Rough figures, taken from calculations and perturbed at random

diamond cubic Si, Pt-on-Si substitution immediately neighbouring S at a site normally held by Si / approximate HSE06 / complex binding energy with E_F at the conduction band's bottom 1.83 eV
α-Al2O3, C on the Al sublattice with the Mg_Al substitutional defect as its nearest neighbour / approximate HSE06 / pair binding energy at total charge -1 0.13 eV
zinc-blende AlAs, complex of the Al vacancy and a H atom at an interstitial site / approximate HSE06 (remark: v_Al–H_i can rearrange into a lower defect; v_Al can rearrange into a lower defect) / complex binding energy for total charge 0 2.37 eV
monoclinic HfO2 [P21/c], O interstitial paired with the H_i defect at nearest-neighbour distance / approximate HSE06 / pair binding energy (H_i(-1) + O_i(-2) → H_i–O_i(-3)) -0.1 eV
cubic Y2O3 [Ia-3], one N atom in place of a host O atom as a nearest neighbour of substitutional Ge on the Y site / approximate HSE06 / binding energy of the pair in charge state -2 0.58 eV
beta-Si3N4 [P63/m], B on Si's site next to a vacancy of N / approximate HSE06 (remark: B_Si–v_N(-2) has rearranged away from the named sites) / binding energy for B_Si(-1) + v_N(-1) → B_Si–v_N(-2) -0.52 eV
zircon-type HfSiO4, nearest-neighbour pair of the O vacancy and B at a site normally held by Si / approximate HSE06 (remark: B_Si–v_O(-5) has rearranged away from the named sites; some electrons of B_Si–v_O(-5) may be the host's own; B_Si–v_O(-5) may not be converged; some electrons of v_O(-3) may be the host's own) / binding energy (attraction positive) for B_Si(-1) + v_O(-3) + e⁻ → B_Si–v_O(-5) -1.15 eV
HfZrO4 [Pc], vacancy left by a missing Zr atom with Ta at a site normally held by Hf as its nearest neighbour, an ordered alloy / approximate HSE06 (remark: the host may rearrange around Ta_Hf–v_Zr(0); Ta_Hf–v_Zr can rearrange into a lower defect; the host may rearrange around v_Zr(-1); v_Zr can rearrange into a lower defect) / binding energy (positive if they attract) (Ta_Hf(+1) + v_Zr(-1) → Ta_Hf–v_Zr(0)) -0.06 eV